Estimated by a model fitted to DFT

{"compound": "GeO2", "system": "Mn in interstitial configuration with charge +3, α-quartz", "method": "ML-estimated r2SCAN", "diffusion barrier [eV]": 0.38}
{"compound": "rhombohedral LaAlO3", "space_group": "R-3c", "system": "Hf_La-Fe_i pair", "method": "estimated HSE06", "remark": "shallow levels aren't counted", "+1/0 charge-state transition energy above the VBM [eV]": 4.8}
{"compound": "beta-Si3N4", "system": "extra Mn atom between lattice sites immediately neighbouring Na on the Si sublattice", "method": "ML-estimated HSE06", "complex binding energy, Na_Si(-3) + Mn_i(+1) → Na_Si–Mn_i(-2) [eV]": 2.93}
{"compound": "polar orthorhombic HfO2", "system": "P-on-O substitution with the Co interstitial as its nearest neighbour", "method": "surrogate HSE06", "remark": "shallow levels aren't counted", "transition level above valence band (+8/+7) [eV]": 1.04}
{"compound": "wurtzite ZnO", "space_group": "P63mc", "system": "single P atom replacing Zn next to N on the O sublattice", "method": "surrogate HSE06", "binding energy (attraction positive) for N_O(-1) + P_Zn(+3) → N_O–P_Zn(+2) [eV]": 2.59}
{"compound": "β-Ga2O3", "system": "P_O-O_i pair", "method": "surrogate HSE06", "remark": "shallow levels aren't counted", "energy of the +1/-1 transition above the valence band top [eV]": 3.21}
{"compound": "wurtzite AlN", "system": "As on N's site next to interstitial K", "method": "ML-predicted HSE06", "remark": "shallow levels aren't counted", "transition level above valence band (+1/-1) [eV]": 5.25}
{"compound": "wurtzite GaN", "system": "nearest-neighbor pair of magnesium substituting for gallium and a Ba_Ga substitution", "method": "surrogate HSE06", "remark": "shallow levels aren't counted", "-1/-2 thermodynamic level (from VBM) [eV]": 1.69}
{"compound": "fluorite CeO2", "system": "complex of Be on the Ce sublattice and substitutional Nb on the Ce site at nearest-neighbour separation", "method": "ML-estimated HSE06", "binding energy (positive if they attract) (Be_Ce(+2) + Nb_Ce(+1) → Be_Ce–Nb_Ce(+3)) [eV]": 0.49}
{"compound": "Al2O3", "system": "substitutional Li on the Al sublattice diffusing with a Al vacancy carrying total charge -5, corundum", "method": "ML-r2SCAN", "migration enthalpy [eV]": 2.24}
{"compound": "zinc-blende ZnTe", "system": "Si_Zn-N_i complex", "method": "ML-predicted HSE06", "binding energy (positive if they attract) (Si_Zn(+2) + N_i(-1) → Si_Zn–N_i(+1)) [eV]": 1.36}
{"compound": "bixbyite In2O3", "space_group": "Ia-3", "system": "one Hf atom in place of a host In atom directly beside Ga on the O sublattice", "method": "estimated HSE06", "remark": "shallow levels aren't counted", "+1/0 charge-state transition energy above the VBM [eV]": 1.8}
{"compound": "Cu2O", "system": "Cd in interstitial configuration carrying total charge +2, cuprite", "method": "ML-predicted r2SCAN", "migration enthalpy [eV]": 0.38}
{"compound": "silicon", "system": "complex of a V_Si vacancy and a Na atom at an interstitial site", "method": "ML-HSE06", "binding energy for E_F pinned at the conduction band's bottom [eV]": 1.46}
{"compound": "rutile TiO2", "system": "C at an O site paired with a F atom at an interstitial site", "method": "surrogate HSE06", "binding energy for E_F pinned at mid-gap [eV]": 0.71}
{"compound": "bixbyite Y2O3", "system": "extra Co atom between lattice sites and substitutional Mg on the Y site side by side", "method": "surrogate HSE06", "remark": "shallow levels aren't counted", "transition level above valence band (0/-1) [eV]": 4.59}
{"compound": "hexagonal La2O3", "system": "nearest-neighbour pair of a vacancy left by a missing La atom and a single Li interstitial", "method": "ML-estimated HSE06", "binding energy of the complex formed via v_La(-1) + Li_i(+1) → v_La–Li_i(0) [eV]": 1.49}
{"compound": "cubic GaAs", "system": "one Ni atom in place of a host Ga atom next to the N_As substitutional defect", "method": "ML-HSE06", "binding energy (positive if they attract) (N_As(0) + Ni_Ga(-1) → N_As–Ni_Ga(-1)) [eV]": 0.16}
{"compound": "Si2N2O", "space_group": "Cmc21", "system": "vacancy on the Si site beside Re replacing a Si atom", "method": "ML-predicted HSE06", "remark": "shallow levels aren't counted", "0/-1 ionization level above the VBM [eV]": 2.29}
{"compound": "fluorite CaF2", "system": "C at a site normally held by F next to substitutional Te on the F site", "method": "ML-predicted HSE06", "remark": "shallow levels aren't counted", "transition level above valence band (+2/+1) [eV]": 4.68}
{"compound": "B1 MgO", "system": "Sn occupying one Mg site next to a single O vacancy", "method": "ML-estimated HSE06", "neutral complex dissociation energy [eV]": 1.4}
{"compound": "Ge-I", "system": "Zn atom occupying a Ge site next to a Fe atom at an interstitial site", "method": "estimated HSE06", "binding energy of the 0 complex [eV]": 1.03}
{"compound": "cubic GaP", "system": "1NN complex of Sn occupying one Ga site with a single N atom replacing P", "method": "estimated HSE06", "remark": "shallow levels aren't counted", "location of ε(+1/0) above the valence band edge [eV]": 1.97}
{"compound": "W", "space_group": "Im-3m", "system": "Se_W–V_W complex, bcc", "method": "estimated r2SCAN", "hopping barrier for long-range diffusion [eV]": 2.18}
{"compound": "bixbyite Sc2O3", "system": "one Ca atom in place of a host Sc atom immediately neighbouring a single Na interstitial", "method": "ML-predicted HSE06", "binding energy when E_F lies at the conduction band's bottom [eV]": 0.05}
{"compound": "InGaZnO4", "space_group": "P2/m", "system": "+4 state of the Mn interstitial, ordered crystalline", "method": "ML-estimated r2SCAN", "energy barrier for diffusion (excluding formation) [eV]": 1.4}
{"compound": "2H-WSe2", "system": "Cr_i-F_i complex", "method": "ML-HSE06", "fixed-charge binding energy (q = 0) [eV]": 0.52}
{"compound": "CuAu-type InGaAs2", "system": "first-neighbour pair formed by the C_Ga substitutional defect and Fe at a site normally held by Ga, an ordered alloy", "method": "estimated HSE06", "remark": "shallow levels aren't counted", "transition level above valence band (+1/0) [eV]": 0.09}
{"compound": "4H-SiC", "space_group": "P63mc", "system": "extra, interstitial Ni atom beside Sn at a C site", "method": "ML-predicted HSE06", "binding energy with the Fermi level at the conduction band's bottom [eV]": 0.42}
{"compound": "ZrSiO4", "system": "Te in interstitial configuration [0], zircon-type", "method": "ML-estimated r2SCAN", "migration barrier [eV]": 0.31}
{"compound": "monoclinic ZrO2", "space_group": "P21/c", "system": "C_i interstitial paired with a Zr_i interstitial", "method": "ML-estimated HSE06", "reaction energy gain for C_i(+4) + Zr_i(+3) → C_i–Zr_i(+7) [eV]": -1.73}
{"compound": "zinc-blende ZnS", "system": "H interstitial directly beside Sn occupying one Zn site", "method": "estimated HSE06", "binding energy for all-neutral constituents [eV]": 1.39}